an ML model of a dielectric-dependent hybrid + SOC gives SrSnO3/YScO3 on LaAl0.75Ga0.25O3(001) (remark: this method failed a lab check) a valence-band offset (SrSnO$_3$ minus YScO$_3$) of -0.85 eV. an ML model of a dielectric-dependent hybrid + SOC predicts that PbZr0.75Ti0.25O3/SrSnO3 on BaHf0.25Ti0.75O3(001) (remark: this method failed a lab check) has a valence-band offset (PbZr$_{0.75}$Ti$_{0.25}$O$_3$ minus SrSnO$_3$) of 1.55 eV. an ML model of a dielectric-dependent hybrid + SOC gives the β-Al$_{0.25}$In$_{0.25}$Ga$_{1.5}$O$_3$/β-Al$_{1.25}$In$_{0.5}$Ga$_{0.25}$O$_3$ interface, coherently strained to (010)-oriented β-Al$_{0.25}$Ga$_{1.75}$O$_3$ (remark: this method failed a lab check) a valence-band offset (β-Al$_{0.25}$In$_{0.25}$Ga$_{1.5}$O$_3$ minus β-Al$_{1.25}$In$_{0.5}$Ga$_{0.25}$O$_3$) of 0.15 eV. an ML model of a dielectric-dependent hybrid + SOC gives the Sr$_{0.5}$Pb$_{0.5}$Zr$_{0.75}$Ti$_{0.25}$O$_3$/Sr$_{0.5}$Ca$_{0.5}$TiO$_3$ interface, coherently strained to (001)-oriented CaHf$_{0.25}$Sn$_{0.75}$O$_3$ (remark: this method failed a lab check) a valence-band offset (Sr$_{0.5}$Pb$_{0.5}$Zr$_{0.75}$Ti$_{0.25}$O$_3$ minus Sr$_{0.5}$Ca$_{0.5}$TiO$_3$) of 0.78 eV. an ML model of a dielectric-dependent hybrid + SOC gives the SrSnO$_3$/LaAl$_{0.75}$Sc$_{0.25}$O$_3$ interface, coherently strained to (001)-oriented Ba$_{0.5}$Ca$_{0.5}$HfO$_3$ (remark: this method failed a lab check) a valence-band offset (SrSnO$_3$ minus LaAl$_{0.75}$Sc$_{0.25}$O$_3$) of -0.68 eV. an ML model of a dielectric-dependent hybrid + SOC gives the Ca$_{0.5}$Pb$_{0.5}$SnO$_3$/SrTiO$_3$ interface, coherently strained to (001)-oriented KTaO$_3$ (remark: this method failed a lab check) a valence-band offset (Ca$_{0.5}$Pb$_{0.5}$SnO$_3$ minus SrTiO$_3$) of 0.44 eV. an ML model of a dielectric-dependent hybrid + SOC predicts that the β-Ga$_2$O$_3$/β-Al$_{0.75}$In$_{0.5}$Ga$_{0.75}$O$_3$ interface, coherently strained to ($\bar{2}$01)-oriented β-AlGaO$_3$ (remark: this method failed a lab check) has a valence-band offset (β-Ga$_2$O$_3$ minus β-Al$_{0.75}$In$_{0.5}$Ga$_{0.75}$O$_3$) of -0.36 eV. an ML model of a dielectric-dependent hybrid + SOC gives the KNbO$_3$/Y$_{0.5}$Bi$_{0.5}$Al$_{0.25}$Lu$_{0.75}$O$_3$ interface, coherently strained to (001)-oriented LaGa$_{0.25}$Sc$_{0.75}$O$_3$ (remark: this method failed a lab check) a valence-band offset (KNbO$_3$ minus Y$_{0.5}$Bi$_{0.5}$Al$_{0.25}$Lu$_{0.75}$O$_3$) of -0.95 eV. an ML model of a dielectric-dependent hybrid + SOC predicts that the CaHfO$_3$/LaSc$_{0.75}$Y$_{0.25}$O$_3$ interface, coherently strained to (001)-oriented PbHfO$_3$ (remark: this method failed a lab check) has a valence-band offset (CaHfO$_3$ minus LaSc$_{0.75}$Y$_{0.25}$O$_3$) of -0.45 eV. an ML model of a dielectric-dependent hybrid + SOC gives KTaO3/SrZrO3 on LaScO3(001) (remark: this method failed a lab check) a valence-band offset (KTaO$_3$ minus SrZrO$_3$) of 0.43 eV. an ML model of a dielectric-dependent hybrid + SOC predicts that CaZrO3/NaSbO3 on Ba0.5Pb0.5TiO3(001) (remark: this method failed a lab check) has a valence-band offset (CaZrO$_3$ minus NaSbO$_3$) of 0.29 eV. an ML model of a dielectric-dependent hybrid + SOC predicts that the SrHfO$_3$/LaLuO$_3$ interface, coherently strained to (001)-oriented Sr$_{0.5}$Ca$_{0.5}$Zr$_{0.5}$Ti$_{0.5}$O$_3$ (remark: this method failed a lab check) has a valence-band offset (SrHfO$_3$ minus LaLuO$_3$) of -0.94 eV. an ML model of a dielectric-dependent hybrid + SOC predicts that the Sr$_{0.5}$Pb$_{0.5}$TiO$_3$/KTa$_{0.5}$Nb$_{0.5}$O$_3$ interface, coherently strained to (001)-oriented NaTa$_{0.75}$Nb$_{0.25}$O$_3$ (remark: this method failed a lab check) has a valence-band offset (Sr$_{0.5}$Pb$_{0.5}$TiO$_3$ minus KTa$_{0.5}$Nb$_{0.5}$O$_3$) of 1.31 eV. an ML model of a dielectric-dependent hybrid + SOC predicts that the Ba$_{0.5}$Sr$_{0.5}$HfO$_3$/Ba$_{0.5}$Sr$_{0.5}$Ti$_{0.25}$Ge$_{0.75}$O$_3$ interface, coherently strained to (001)-oriented SrTiO$_3$ (remark: this method failed a lab check) has a valence-band offset (Ba$_{0.5}$Sr$_{0.5}$HfO$_3$ minus Ba$_{0.5}$Sr$_{0.5}$Ti$_{0.25}$Ge$_{0.75}$O$_3$) of -0.49 eV. an ML model of a dielectric-dependent hybrid + SOC gives the Sr$_{0.5}$Pb$_{0.5}$Zr$_{0.5}$Sn$_{0.5}$O$_3$/La$_{0.5}$Bi$_{0.5}$Sc$_{0.5}$In$_{0.5}$O$_3$ interface, coherently strained to (001)-oriented Ba$_{0.5}$Pb$_{0.5}$Zr$_{0.5}$Ti$_{0.5}$O$_3$ (remark: this method failed a lab check) a valence-band offset (Sr$_{0.5}$Pb$_{0.5}$Zr$_{0.5}$Sn$_{0.5}$O$_3$ minus La$_{0.5}$Bi$_{0.5}$Sc$_{0.5}$In$_{0.5}$O$_3$) of -0.12 eV. an ML model of a dielectric-dependent hybrid + SOC gives Sr0.5Ca0.5SnO3/La0.5Y0.5Ga0.5Sc0.5O3 on CaZrO3(001) (remark: this method failed a lab check) a valence-band offset (Sr$_{0.5}$Ca$_{0.5}$SnO$_3$ minus La$_{0.5}$Y$_{0.5}$Ga$_{0.5}$Sc$_{0.5}$O$_3$) of -0.75 eV. an ML model of a dielectric-dependent hybrid + SOC predicts that the K$_{0.5}$Na$_{0.5}$Nb$_{0.75}$Sb$_{0.25}$O$_3$/K$_{0.5}$Ag$_{0.5}$Ta$_{0.75}$Sb$_{0.25}$O$_3$ interface, coherently strained to (001)-oriented KSbO$_3$ (remark: this method failed a lab check) has a valence-band offset (K$_{0.5}$Na$_{0.5}$Nb$_{0.75}$Sb$_{0.25}$O$_3$ minus K$_{0.5}$Ag$_{0.5}$Ta$_{0.75}$Sb$_{0.25}$O$_3$) of -0.11 eV. an ML model of a dielectric-dependent hybrid + SOC predicts that the BaSnO$_3$/Sr$_{0.5}$Pb$_{0.5}$SnO$_3$ interface, coherently strained to (001)-oriented KNbO$_3$ (remark: this method failed a lab check) has a valence-band offset (BaSnO$_3$ minus Sr$_{0.5}$Pb$_{0.5}$SnO$_3$) of -1.14 eV. an ML model of a dielectric-dependent hybrid + SOC gives PbTi0.25Hf0.75O3/NaNbO3, strained to BiAl0.75Sc0.25O3 (001) (remark: this method failed a lab check) a valence-band offset (PbHf$_{0.75}$Ti$_{0.25}$O$_3$ minus NaNbO$_3$) of 1.29 eV. an ML model of a dielectric-dependent hybrid + SOC predicts that BaSnO3/KTa0.5Sb0.5O3 on GdScO3(001) (remark: this method failed a lab check) has a valence-band offset (BaSnO$_3$ minus KTa$_{0.5}$Sb$_{0.5}$O$_3$) of -0.02 eV. an ML model of a dielectric-dependent hybrid + SOC gives NaSbO3/CaHf0.25Sn0.75O3 on LaScO3(001) (remark: this method failed a lab check) a valence-band offset (NaSbO$_3$ minus CaHf$_{0.25}$Sn$_{0.75}$O$_3$) of 0.13 eV. an ML model of a dielectric-dependent hybrid + SOC gives the K$_{0.5}$Ag$_{0.5}$NbO$_3$/CaZrO$_3$ interface, coherently strained to (001)-oriented LaScO$_3$ (remark: this method failed a lab check) a valence-band offset (K$_{0.5}$Ag$_{0.5}$NbO$_3$ minus CaZrO$_3$) of 0.83 eV. an ML model of a dielectric-dependent hybrid + SOC predicts that the Ba$_{0.5}$Sr$_{0.5}$TiO$_3$/PbSnO$_3$ interface, coherently strained to (001)-oriented SrTiO$_3$ (remark: this method failed a lab check) has a valence-band offset (Ba$_{0.5}$Sr$_{0.5}$TiO$_3$ minus PbSnO$_3$) of -0.25 eV. an ML model of a dielectric-dependent hybrid + SOC gives the SrSn$_{0.5}$Ti$_{0.5}$O$_3$/LaGaO$_3$ interface, coherently strained to (001)-oriented PrScO$_3$ (remark: this method failed a lab check) a valence-band offset (SrSn$_{0.5}$Ti$_{0.5}$O$_3$ minus LaGaO$_3$) of -0.22 eV. an ML model of a dielectric-dependent hybrid + SOC gives the β-AlIn$_{0.5}$Ga$_{0.5}$O$_3$/β-(Al$_{0.75}$Ga$_{0.25}$)$_2$O$_3$ interface, coherently strained to (010)-oriented β-Ga$_2$O$_3$ (remark: this method failed a lab check) a valence-band offset (β-AlIn$_{0.5}$Ga$_{0.5}$O$_3$ minus β-Al$_{1.5}$Ga$_{0.5}$O$_3$) of 0.08 eV. an ML model of a dielectric-dependent hybrid + SOC gives the β-(Al$_{0.75}$Ga$_{0.25}$)$_2$O$_3$/β-(Al$_{0.375}$Ga$_{0.625}$)$_2$O$_3$ interface, coherently strained to (010)-oriented β-Al$_{0.5}$In$_{0.25}$Ga$_{1.25}$O$_3$ (remark: this method failed a lab check) a valence-band offset (β-Al$_{1.5}$Ga$_{0.5}$O$_3$ minus β-Al$_{0.75}$Ga$_{1.25}$O$_3$) of -0.16 eV. an ML model of a dielectric-dependent hybrid + SOC predicts that BaZr0.75Ti0.25O3/KTaO3 on LaAl0.5Ga0.5O3(001) (remark: this method failed a lab check) has a valence-band offset (BaZr$_{0.75}$Ti$_{0.25}$O$_3$ minus KTaO$_3$) of 0.22 eV. an ML model of a dielectric-dependent hybrid + SOC gives the PbHfO$_3$/CaTiO$_3$ interface, coherently strained to (001)-oriented LSAT (remark: this method failed a lab check) a valence-band offset (PbHfO$_3$ minus CaTiO$_3$) of 0.98 eV. an ML model of a dielectric-dependent hybrid + SOC predicts that the K$_{0.5}$Na$_{0.5}$NbO$_3$/BaSn$_{0.5}$Ge$_{0.5}$O$_3$ interface, coherently strained to (001)-oriented SrTiO$_3$ (remark: this method failed a lab check) has a valence-band offset (K$_{0.5}$Na$_{0.5}$NbO$_3$ minus BaSn$_{0.5}$Ge$_{0.5}$O$_3$) of 0.01 eV. an ML model of a dielectric-dependent hybrid + SOC gives the Ba$_{0.5}$Pb$_{0.5}$HfO$_3$/Sr$_{0.5}$Pb$_{0.5}$Hf$_{0.5}$Ti$_{0.5}$O$_3$ interface, coherently strained to (001)-oriented PbHfO$_3$ (remark: this method failed a lab check) a valence-band offset (Ba$_{0.5}$Pb$_{0.5}$HfO$_3$ minus Sr$_{0.5}$Pb$_{0.5}$Hf$_{0.5}$Ti$_{0.5}$O$_3$) of -0.25 eV. an ML model of a dielectric-dependent hybrid + SOC gives the LaIn$_{0.25}$Lu$_{0.75}$O$_3$/BaSnO$_3$ interface, coherently strained to (001)-oriented SrZrO$_3$ (remark: this method failed a lab check) a valence-band offset (LaIn$_{0.25}$Lu$_{0.75}$O$_3$ minus BaSnO$_3$) of 0.87 eV. an ML model of a dielectric-dependent hybrid + SOC predicts that the KNbO$_3$/K$_{0.5}$Na$_{0.5}$Ta$_{0.5}$Nb$_{0.5}$O$_3$ interface, coherently strained to (001)-oriented PbZrO$_3$ (remark: this method failed a lab check) has a valence-band offset (KNbO$_3$ minus K$_{0.5}$Na$_{0.5}$Ta$_{0.5}$Nb$_{0.5}$O$_3$) of 0.16 eV.